formula & functional & remark & result \\
\hline
rocksaline MgMoN$_2$ & ML-r²SCAN, quasi-harmonic to first order & - & direction-averaged linear expansion coefficient α$_L$(300 K) computed with the r2SCAN functional 5.5 ppm/K \\
P6$_3$/mmc TiSe(10$\bar{1}$0) grown on I$\bar{4}$2m Cu$_2$HgSiTe$_4$(001) & ML-r²SCAN+rVV10 & this method failed a lab check & ideal work of separation 0.54 J/m^2 \\